Formula  Symmetry  Case  Theory  Remark  Result
ThBr3Cl  C2/m  (10-1) face, from the bulk band edges  ML-r2SCAN+rVV10  -  ionisation energy 7.53 eV
HgKIBr2  P21/m  (10-2) face  ML-r2SCAN+rVV10  -  surface energy γ 0.18 J m⁻²
NaErS2 (10-11) [R-3m] covered by BiVO4 (010) [C2/c], lattice match 2  -  -  ML-r2SCAN+rVV10 with HSE06 band edges  4f levels left out  VBO (film relative to the substrate) -1.71 eV
scandium copper gold oxide (Sc6Cu5AuO3)  P2/c  -  ML-r²SCAN  -  shear modulus 46.5 GPa
EuKSiS4  P21/m  (10-1) face  ML-r²SCAN  -  E_ads(H) from r2SCAN 0.03 eV
Mg3Ir on amorphous HfO2  -  -  ML-r²SCAN  a learned potential made the glass; this method failed a lab check  effective metal work function 3.31 eV
Sn3HgSbP  P21/m  (101) face  ML-r2SCAN+rVV10  -  workfunction 4.28 eV
largely disordered CaNb/a-HfO2 gate stack  -  -  ML-r²SCAN  a learned potential made the glass; this method failed a lab check  effective metal work function 3.31 eV
Ti2CBi  Pmmn  -  ML-r2SCAN+rVV10  -  plasma frequency ω_p 4.09 eV
Y4Cu  Pm-3m  -  ML-r²SCAN  -  plasma frequency ω_p 2.38 eV
RbTmS2 (0001) [R-3m] covered by ZnF2 (100) [P42/mnm]  -  -  ML-r2SCAN+rVV10 with HSE06 band edges  4f levels left out  VBO (film relative to the substrate) -5.43 eV
K-Pb compound K4Pb9  P21/m  (010) face, from the bulk band edges  ML-HSE06  -  ionisation energy 3.25 eV
Fe12H22Ga12Br12N4  P-1  -  ML-r2SCAN+rVV10  -  formation enthalpy -0.26 eV/atom
Zn11Te57S32 glass  -  -  ML-r2SCAN with HSE06's shift  a learned potential made the glass; this method failed a lab check  estimated E_Tauc 0.65 eV
Si (110) [Fd-3m] with a BaMg2As2 (0001) [P-3m1] overlayer  -  -  ML-r2SCAN+rVV10  this method failed a lab check  interfacial work of separation 1.16 J m⁻²
Sr10Ca2Sb7P  P4mm  at 300 K  ML-r2SCAN+rVV10  -  isotopically pure κ_ph 1.02 W/m-K